ZnAg2SiTe4 (space group No. 82), P-on-Si substitution (PSi), in the growth that favours it most / ML-r²SCAN+rVV10 with HSE06 band edges (remark: further charges may be stable) / E_f(q = -1, E_F = E_VBM) 2.30 eV
silver indium selenide AgInSe2 (space group No. 122), H in an interstitial position (H_i), in the growth that favours it most / ML-r²SCAN+rVV10 with HSE06 band edges (remark: further charges may be stable) / E_f(q = -1, E_F = E_VBM) 3.03 eV
ZnMgSeS (space group No. 156), F-on-S substitution (FS), in the growth that favours it most / ML-r²SCAN with HSE06 band edges (remark: further charges may be stable) / E_f(q = -1, E_F = E_VBM) 4.53 eV
magnesium zinc telluride Mg2ZnTe3 (space group No. 9), Cu-on-Zn substitution (CuZn), in the growth that favours it most / ML-r²SCAN+rVV10 with HSE06 band edges (remark: further charges may be stable) / E_f(q = -1, E_F = E_VBM) 1.59 eV
lithium niobium oxide LiNbO3 (space group No. 148), C-on-O substitution (CO), in the growth that favours it most / ML-r²SCAN with HSE06 band edges (remark: further charges may be stable) / E_f(q = -1, E_F = E_VBM) 8.07 eV
In5As3S3 (space group Pmm2), S on As's site, in the growth that favours it most / ML-r²SCAN with HSE06 band edges (remark: further charges may be stable) / E_f(q = -1, E_F = E_VBM) 2.33 eV
indium strontium sulfide In2SrS4 (space group No. 62), missing In atom (VIn), in the growth that favours it most / ML-r²SCAN with HSE06 band edges (remark: further charges may be stable) / E_f(q = -1, E_F = E_VBM) 3.32 eV
CdNiB2O5 (space group P21/c), O vacancy, in the growth that favours it most / ML-r²SCAN with HSE06 band edges (remark: further charges may be stable) / E_f(q = -1, E_F = E_VBM) 6.57 eV
MgCu2SiSe2Sb2 (space group No. 42), Sb on the Se site (SbSe), in the growth that favours it most / ML-r²SCAN with HSE06 band edges (remark: further charges may be stable) / E_f(q = -1, E_F = E_VBM) 1.19 eV
titanium zirconium oxide TiZr3O8 (space group No. 1), Al-on-Zr substitution (AlZr), in the growth that favours it most / ML-r²SCAN with HSE06 band edges (remark: further charges may be stable) / E_f(q = -1, E_F = E_VBM) 3.43 eV
chromium selenide CrSe (space group No. 84), Br-on-Se substitution (BrSe), in the growth that favours it most / ML-r²SCAN with HSE06 band edges (remark: further charges may be stable) / E_f(q = -1, E_F = E_VBM) 2.86 eV
GePO3F (space group No. 15), Ge interstitial (Ge_i), in the growth that favours it most / ML-r²SCAN+rVV10 with HSE06 band edges (remark: further charges may be stable) / E_f(q = -1, E_F = E_VBM) 6.45 eV